Crystal	Symmetry	Case	Theory	Remark	Result
Si0.9375Ge0.0625/Si0.28125Ge0.71875 heterojunction, (001) orientation, at the in-plane lattice constant of Ge	-	-	ML-HSE06+SOC	this method failed a lab check	electron barrier from the first layer into the second 0.61 eV
SrCuAlSe3	P21/m, #11	-	ML-DFT (r2SCAN)	-	energy of formation -1.24 eV per atom
Bi3Ga5O12	Ia-3d, #230	N_O	ML-r2SCAN with HSE06 band edges	further charges may be stable	transition level above valence band (+1/0) 0.58 eV
Pm-3m Na3OCl (110) grown on I-42d CuGaS2 (110)	-	-	ML-r2SCAN+rVV10	this method failed a lab check	work of separation 0.63 J/m²
Im-3m Fe (100) contact on C2221 Y3TaO7 (110), fit 2	-	-	ML-r2SCAN+rVV10 with HSE06 band edges	this method failed a lab check	electron barrier 1.06 eV
non-crystalline MgO/TiO2-doped SiO2 (10 mol% MgO and 7 mol% TiO2)	-	-	ML-DFT (r2SCAN)	a learned potential made the glass	formation energy -2.92 eV/atom
Mg4Te3Se	P-43m, #215	interstitial selenium (Se_i) diffusion, path: the easiest	ML-r2SCAN+rVV10 on a learned potential's paths	-	migration barrier 0.60 eV
Sr2Cu2Ge3Pd2O14	Pmma, #51	-	ML-r2SCAN+rVV10	-	mean electron mass 2.53 electron masses
Sc2CBi2	R-3m, #166	(0001) slab	ML-DFT (r2SCAN)	-	work function 4.38 eV
AlGa	Cm, #8	-	ML-DFT (r2SCAN)	-	mean linear thermal expansion at 300 K 20.6 ppm/K
Pd2Au2In	C2/c	-	ML-DFT (r2SCAN)	-	shear modulus 32.2 GPa
a-SiYAlON (15.7 at.% Si, 15.3 at.% Y, 10.3 at.% Al, 37 at.% O and 21.7 at.% N)	-	-	ML-r2SCAN with HSE06's shift	a learned potential made the glass; this method failed a lab check	estimated Tauc gap 4.52 eV